Properties predicted by machine learning (not simulated directly).

[ML-r2SCAN] B2 Fe1 Ge1 Ta4 (P-6m2, No. 187): transverse elastic wave velocity vt = 3.0 km/s
[ML-r²SCAN+U] O14 P4 Pt3 (P-1, No. 2): transverse elastic wave velocity vt = 2.2 km/s
[ML-r2SCAN] Al1 Ca16 Ge2 Mg14 Zn7 (P-1, No. 2): transverse elastic wave velocity vt = 2.8 km/s
[ML-r²SCAN+rVV10] Br3 H8 N1 O1 Pd1 Ru2 (P-1, No. 2): transverse elastic wave velocity vt = 1.5 km/s
[ML-r2SCAN] Ba1 F1 Np1 (R-3m, No. 166): transverse elastic wave velocity vt = 1.6 km/s
[ML-r2SCAN] Ni1 Ru1 Sc6 (P4/mmm, No. 123): transverse elastic wave velocity vt = 2.7 km/s
[ML-r2SCAN] H2 K1 Mg3 O12 P3 (C2/c, No. 15): transverse elastic wave velocity vt = 4.2 km/s
[ML-r2SCAN] In2 K4 O16 Ta2 Ti3 (P2, No. 3): transverse elastic wave velocity vt = 3.3 km/s